To the reader: each result here is what a machine-learned model estimates the named functional would give, not a calculation or measurement. Some random noise has been added.

ML-estimated r2SCAN+rVV10 | AlN(11-20) (wurtzite structure) coated with Re(0001), with 6.2 atoms of Cl per square nanometre at the boundary (remark: this method failed its lab check) | relaxed interfacial work of separation | about 0.4 J/m2
When P substituting for Si located at the SiGe(001)/Er boundary (remark: an idealized interface) is treated with ML-estimated r2SCAN, the dopant segregation energy is -2.3 eV.
For a layer of CuAu(101) on a substrate of WO2(100) (tugarinovite structure) with 3.6e14 atoms/cm² of O sandwiched between them (remark: not checked against measurements), the relaxed work of adhesion expected from ML-estimated r2SCAN is about 0.7 J/m².
In ML-estimated HSE06, the binding energy (cost of moving the two defects far apart, all species neutral) associated with Ti substituting for La and Ru on the La sublattice side by side in hexagonal La2O3 is 1.6 eV.
The ML-estimated r2SCAN interface segregation energy (lowest-energy interface site minus semiconductor bulk site) for interstitial Mn placed at the Li-on-SiGe(001) interface (remark: an idealized interface) is -0.6 eV.
Within ML-estimated r2SCAN+rVV10, the interfacial work of separation for the Bi(0001)/Mo-ended rhombohedral MoB2-type MoB2(0001) interface with 1.1e15 atoms/cm² of Cr (remark: this method has passed no lab check, and failed one on pairs that react) comes to 2.6 J/m².
Turning to a vacant Ga site adjacent to substitutional Li on the Ga site in zinc-blende GaP, the ML-estimated HSE06 defect-pair binding energy (all species neutral, positive for attraction) amounts to 0.63 eV.
We report the ML-estimated HSE06 total cluster binding energy for the vacancy-dopant cluster MgSb3V in germanium (remark: all defects neutral) as 6.6 eV.
[ML-estimated r2SCAN] The relaxed separation energy per unit area for the Au(111)-on-KCl(001) (rock salt structure) interface carrying 11.1 C atoms per square nanometre (remark: not checked against measurements) is about 0.13 J/m2.
System: an interface between AuSn and Si(001) containing interstitial Ta (remark: an idealized interface); functional: ML-estimated r2SCAN; bulk-to-interface segregation energy: -1.18 eV.
Question: For substitutional Bi sitting between the TiAl2 film and the Si(110) surface (remark: an idealized interface), what is the dopant segregation energy (positive if the dopant prefers the semiconductor interior to every interface site) in ML-estimated r2SCAN? Answer: about -1.33 eV.
Evaluating the interfacial work of separation for the K(110)/rock salt-type TiC(110) junction incorporating 12.6 atoms of O per square nanometre (remark: this method has passed no lab check, and failed one on pairs that react) with ML-estimated r2SCAN+rVV10 gives 1.66 J/m².
Estimated complex binding energy (sum of the two neutral formation energies minus that of the neutral pair) for the Ta interstitial adjacent to an extra Ti atom between lattice sites in silicon (ML-estimated HSE06): 1.1 eV.
